Estimated by a model fitted to DFT

compound  method  remark  ideal work of separation (W_sep) [J/m^2]
VTc(110) [Pm-3m] on calcium pyrovanadate (001) [P-1]  surrogate r2SCAN+rVV10  this method failed a lab check: work of separation  1.9
molybdenum disilicide (110) [I4/mmm] on zinc metagermanate (0001) [R-3]  surrogate r2SCAN+rVV10  this method failed a lab check: work of separation  1.2
germanium telluride (111) [Fm-3m] on SrAgP(10-12) [P63/mmc]  surrogate r2SCAN+rVV10  -  0.9
antimony selenide (101) [Pnma] on aluminum phosphide (110) [F-43m]  surrogate r2SCAN+rVV10  -  0.9